The following values are all machine-learning estimates of the named functional's results, rather than calculations or measurements. Some random noise has been added.

Checked the surrogate DFT-r2SCAN relaxed work of separation for Au(111) on LaScO₃(001) (orthorhombic perovskite structure) with 7.2 B atoms per square nanometre trapped beneath the film (remark: not checked against measurements) and got 1.2 J/m2.
Here the binding energy E_b for neutral defects (positive means attraction) for the Sn(Si)–W(Si) complex in zinc-blende Si0.5Ge0.5 (F-43m, ordered alloy) is given by surrogate DFT-HSE06 as about 0.3 eV.
Method: surrogate r2SCAN+rVV10; property: impurity-modified work of separation; structure: Pd(001)/PtCoO₂(01-12) (delafossite structure) with Mn at 4.3 atoms per nm² between film and substrate (remark: this method has passed no lab check, and failed one on pairs that react); value: 2.6 J/m2.
The short answer is that the surrogate DFT-HSE06 Eb for neutral pair from neutral constituents (> 0 is attractive) for a pair made of Si substituting for Al and As substituting for N in AlN is about 1.12 eV.
The surrogate DFT-HSE06 number for the binding energy Eb for neutral pair from neutral constituents (positive if bound) of a pair made of vanadium at a substitutional site and Sb at a substitutional site in Si is about 1.0 eV.
This section concerns an interface holding Zr at a dose of 1.4e15 cm^-2 between Sn(100) and ZrSiO₄(101) (zircon structure) (remark: not checked against measurements), whose relaxed interfacial work of separation in surrogate DFT-r2SCAN is 1.84 J/m2.
In the surrogate DFT-HSE06 description of As on O's site next to Sc on In's site in bixbyite In2O3 (Ia-3), the E_bind (> 0 is attractive) for neutral pair from neutral constituents is about -0.7 eV.
For TiN(001) deposited over an amount of Cl equivalent to 1/2 ML on SiO₂(0001) (quartz structure) (remark: this method failed a lab check: a work of adhesion's change between two substrates), the surrogate r2SCAN+rVV10 film-substrate work of separation (including relaxation, with the impurity remaining on the surface where it is more stable) is about 0.34 J/m2.
Surrogate DFT-HSE06 puts the binding energy (energy cost of separating the pair) for neutral defects for As on Cu's site next to interstitial Cu in Cu2O (Pn-3m) at 1.2 eV.
